At the ML-r2SCAN level, the (010) face of Cu₂MoS₃ in No. 36 shows a WF of 5.22 eV.
According to ML-r2SCAN+rVV10, a-Si₀.₈₈Ca₀.₁₂OxNy (N/(N+O) = 0.57) (remark: a learned potential made the glass) has a ρ of 2.81 g/cm^3.
According to ML-r2SCAN, Sr₃CuAg₃ in No. 12 has an estimated band gap Eg of 0.00 eV.
According to ML-r2SCAN, SrCdAl₃ in No. 119 has a plasma frequency of 4.43 eV.
According to ML-r2SCAN, Hf3Ge2 on InGaP2(001) has an interfacial energy γ of 0.07 J/m².
According to ML-r2SCAN, the (001) face of Mg₄Ru₇As₆ in No. 15 has a surface energy of 1.28 J/m².
According to ML-r2SCAN, the (001) face of Fe₅Zn₂B₂ in No. 64 has a r²SCAN adsorption energy of O of -0.62 eV.
At the ML-r2SCAN+rVV10 level, a-Al₂O₃-B₂O₃-GeO₂-ZnO (28.6 mol% ZnO, 25.7 mol% Al₂O₃ and 17.1 mol% B₂O₃, balance GeO₂) (remark: a learned potential made the glass) shows a ρ of 3.60 g/cm^3.
According to ML-PBEsol, PaUTi in P-6m2 has a K0 of 137 GPa.
According to ML-r2SCAN, Mg₂Co₃Ga in No. 194 has an estimated band gap Eg of 0.00 eV.
At the ML-r2SCAN level, Zr3Mn2Br in C2/m shows a ΔHf of -0.35 eV/atom.
At the ML-r2SCAN level, K₃Au₃Ga in No. 12 shows a ΔHf of -0.35 eV/atom.
At the ML-r2SCAN level, the 4H-SiC(0001)/NbCrN interface shows an interfacial energy γ of 0.43 J/m².
According to ML-r2SCAN, the (010) face of CdMn₂S₃ in No. 9 has a surface energy of 0.56 J/m².
According to ML-r2SCAN+U and HSE06, HgGeF6 in R-3 has an ε(0) of 6.9.
At the ML-r2SCAN+rVV10 with HSE06 band edges level, NdPt₂(111)/LaOF(001) (remark: this method failed a lab check; 4f levels left out) shows an n-type Schottky barrier height of 2.77 eV.